Predictions of a model fitted to DFT for possibly hypothetical materials.

ML-r²SCAN+rVV10 with HSE06 band edges run on P63mc GaN(11-20) on Pnma NdBO3(011) (remark: 4f levels left out) finished: Ec(GaN) - Ec(NdBO3) = -1.8 eV
ML-r²SCAN+rVV10 with HSE06 band edges run on NdNbO4(22-1) (C2/c)/GeSb2Te4(0001) (R-3m) stack (remark: 4f levels left out) finished: Ec(NdNbO4) - Ec(GeSb2Te4) = 1.9 eV
ML-r²SCAN+rVV10 with HSE06 band edges run on AlGaN2(110) (Pmc21) [wurtzite (10-10)]/CuGaS2(101) (I-42d) stack finished: Ec(AlGaN2) - Ec(CuGaS2) = 0.8 eV
ML-r²SCAN+rVV10 with HSE06 band edges run on K3OI(100) (Pm-3m)/NiO(100) (Fm-3m) stack finished: Ec(K3OI) - Ec(NiO) = -2.2 eV
ML-r²SCAN+rVV10 with HSE06 band edges run on PbS(110) (Fm-3m)/Ca4As2O(001) (I4/mmm) stack, lattice match 2 finished: Ec(PbS) - Ec(Ca4As2O) = -1.4 eV
ML-r²SCAN+rVV10 with HSE06 band edges run on GeTe(111) (Fm-3m)/PbCl2(100) (Pnma) stack finished: Ec(GeTe) - Ec(PbCl2) = -0.6 eV
ML-r²SCAN+rVV10 with HSE06 band edges run on ThOS(001) (P4/nmm)/Ba3In2O6(001) (I4/mmm) stack finished: Ec(ThOS) - Ec(Ba3In2O6) = -0.8 eV
ML-r²SCAN+rVV10 with HSE06 band edges run on InBr(010) (Cmcm)/WSe2(0001) (P63/mmc) stack, lattice match 2 finished: Ec(InBr) - Ec(WSe2) = 0.4 eV
ML-r²SCAN+rVV10 with HSE06 band edges run on AlInP2(100) (P-4m2) [zincblende (110)]/CdS(110) (F-43m) stack finished: Ec(AlInP2) - Ec(CdS) = 1.0 eV
ML-r²SCAN+rVV10 with HSE06 band edges run on MnF2(110) (P42/mnm)/AlP(110) (F-43m) stack finished: Ec(MnF2) - Ec(AlP) = 0.9 eV
ML-r²SCAN+rVV10 with HSE06 band edges run on BaCO3(001) (Pnma)/TlSe(100) (I4/mcm) stack finished: Ec(BaCO3) - Ec(TlSe) = 4.7 eV
ML-r²SCAN+rVV10 with HSE06 band edges run on ZnSiN2(010) (Pna21)/TiO2(112) (I41/amd) stack finished: Ec(ZnSiN2) - Ec(TiO2) = 2.3 eV
ML-r²SCAN+rVV10 with HSE06 band edges run on GeO2(101) (P42/mnm)/BaBr2(0001) (P63mc) [4H polytype] stack finished: Ec(GeO2) - Ec(BaBr2) = -2.5 eV
ML-r²SCAN+rVV10 with HSE06 band edges run on GaSb(110) (F-43m)/Al2O3(0001) (R-3c) stack finished: Ec(GaSb) - Ec(Al2O3) = -4.3 eV
ML-r²SCAN+rVV10 with HSE06 band edges run on Cmc21 ZrGeTe4(010) on Fm-3m PbPo(111) finished: Ec(ZrGeTe4) - Ec(PbPo) = 0.1 eV
ML-r²SCAN+rVV10 with HSE06 band edges run on ThOS(001) (P4/nmm)/Pb2ZrTiO6(110) (I4mm) [perovskite (100)] stack finished: Ec(ThOS) - Ec(Pb2ZrTiO6) = -2.4 eV